Estimated by a model fitted to DFT

At the ML-r2SCAN+rVV10 level, trigonal MgBe₂N₂(0001) on top of hexagonal WSe₂(0001) shows a work per unit area to separate the interface into two free surfaces of 0.35 J m-2.
According to ML-r2SCAN+rVV10, tetragonal Cu₂HgSiTe₄(001) on top of tetragonal InGaAs₂(001) [zincblende (100)] has a work per unit area to separate the interface into two free surfaces of 0.89 J m-2.
According to ML-r2SCAN+rVV10, the interface between RuAl(110) and WO₂(100) (remark: this method has passed no lab check, and failed one on pairs that react) has a reversible work per unit area to separate the interface into two free surfaces of 2.3 J m-2.
According to ML-r2SCAN+rVV10, hexagonal Pt₂B(0001) on top of cubic Nb₃Te(111) has a work per unit area to separate the interface into two free surfaces of 3.95 J m-2.
According to ML-r2SCAN+rVV10, cubic TbMg(100) on top of tetragonal Gd₂BiO₂(103) has a work per unit area to separate the interface into two free surfaces of 1.92 J m-2.
At the ML-r2SCAN+rVV10 level, Pm-3n Cr3Si(111) on Pm-3n Nb3Sn(111) shows a work per unit area to separate the interface into two free surfaces of 4.57 J m-2.
At the ML-r2SCAN+rVV10 level, tetragonal InBi(001) on top of cubic ZrIr₃(111) shows a work per unit area to separate the interface into two free surfaces of 2.54 J m-2.
According to ML-r2SCAN+rVV10, cubic Nb(110) on top of tetragonal PtS(100) (remark: this method failed a lab check: work of separation) has a work per unit area to separate the interface into two free surfaces of 3.23 J m-2.
According to ML-r2SCAN+rVV10, orthorhombic Y₃TaO₇(010) on top of rhombohedral LaAlO₃(011̄2) has a work per unit area to separate the interface into two free surfaces of 1.98 J m-2.
At the ML-r2SCAN+rVV10 level, cubic ThTe(100) on top of orthorhombic CuSe₂(101) shows a work per unit area to separate the interface into two free surfaces of 4.87 J m-2.
At the ML-r2SCAN+rVV10 level, Cmcm YGe(001) on P6/mmm BaAg5(11-21) shows a work per unit area to separate the interface into two free surfaces of 1.58 J m-2.
At the ML-r2SCAN+rVV10 level, cubic Cu(111) on top of tetragonal Ba₄As₂O(110) (remark: this method failed a lab check: work of separation) shows a work per unit area to separate the interface into two free surfaces of 0.9 J m-2.
According to ML-r2SCAN+rVV10, monoclinic TaS₃(101̄) on top of cubic Mo₃Ga(100) has a work per unit area to separate the interface into two free surfaces of 2.03 J m-2.
At the ML-r2SCAN+rVV10 level, Pnma Ru2Si(100) on P6222 TaGe2(10-11) shows a work per unit area to separate the interface into two free surfaces of 4.39 J m-2.
According to ML-r2SCAN+rVV10, cubic Pt(110) on top of rhombohedral Ni₃Se₂(011̄2) has a work per unit area to separate the interface into two free surfaces of 2.49 J m-2.
According to ML-r2SCAN+rVV10, hexagonal MoP(101̄1) on top of cubic Co(100) has a work per unit area to separate the interface into two free surfaces of 4 J m-2.